Estimates for ideal, clean interfaces

Calculations on cementite-type Cr$_{3}$C (010) with a rhombohedral Ti$_{2}$O$_{3}$ (0001) overlayer with ML-predicted r²SCAN+rVV10 yield a work of separation per unit area of 3.74 J/m^2.

Calculations on hexagonal NiSb (10$\bar{1}$0) with an orthorhombic YGe$_{3}$ (001) overlayer with ML-predicted r²SCAN+rVV10 yield a work of separation per unit area of 1.23 J/m^2.

Calculations on NaCl-type NdSb (100) with an α-Pt$_{2}$Si (100) overlayer with ML-predicted r²SCAN+rVV10 yield a work of separation per unit area of 1.89 J/m^2.

With ML-predicted r²SCAN+rVV10, we obtain for P-6m2 ZrTe(11-20) on Ccce AuSn4(001) a work of separation per unit area of 1.23 J/m^2.

Calculations on tetragonal SrHCl (001) with a D8m V$_{5}$Si$_{3}$ (100) overlayer with ML-predicted r²SCAN+rVV10 (remark: this method failed a lab check: work of separation) yield a work of separation per unit area of 0.67 J/m^2.

With ML-predicted r²SCAN+rVV10, we obtain for cubic CdTe (111)B with a hexagonal Sc$_{2}$O$_{2}$S (0001) overlayer a work of separation per unit area of 0.33 J/m^2.

With ML-predicted r²SCAN+rVV10, we obtain for I4/mmm Gd2BiO2(101) on Fm-3m NiSi2(110) a work of separation per unit area of 1.13 J/m^2.

Calculations on tetragonal MnF$_{2}$ (100) with a monoclinic MgV$_{2}$O$_{6}$ (001) overlayer with ML-predicted r²SCAN+rVV10 yield a work of separation per unit area of 0.72 J/m^2.

With ML-predicted r²SCAN+rVV10, we obtain for α-Al (111) with a cubic V$_{3}$Sn (100) overlayer a work of separation per unit area of 3.12 J/m^2.

Calculations on TiN(001) on Ti-ended PbTiO3(100) (tetragonal perovskite structure) with ML-predicted r²SCAN+rVV10 (remark: this method failed a lab check: a work of adhesion's change between two substrates) yield an interface separation energy of 1.84 J/m^2.

Calculations on I4/mmm VNi3(101) on I4/mcm Ta5Ge3(110) with ML-predicted r²SCAN+rVV10 yield a work of separation per unit area of 4.98 J/m^2.

Calculations on cubic ScPtSb (110) with a cubic Ge (110) overlayer with ML-predicted r²SCAN+rVV10 yield a work of separation per unit area of 1.77 J/m^2.

Calculations on cubic CaF$_{2}$ (110) with a tetragonal MoSi$_{2}$ (001) overlayer with ML-predicted r²SCAN+rVV10 (remark: this method failed a lab check: work of separation) yield a work of separation per unit area of 0.68 J/m^2.

With ML-predicted r²SCAN+rVV10, we obtain for cubic LaPt$_{2}$ (111) with a cubic V$_{3}$Sb (110) overlayer a work of separation per unit area of 3.55 J/m^2.

With ML-predicted r²SCAN+rVV10, we obtain for R-3 CrI3(0001) on R-3m RbTmO2(0001) a work of separation per unit area of 0.28 J/m^2.

Calculations on B2 YAg (110) with an α-W (110) overlayer with ML-predicted r²SCAN+rVV10 yield a work of separation per unit area of 3.34 J/m^2.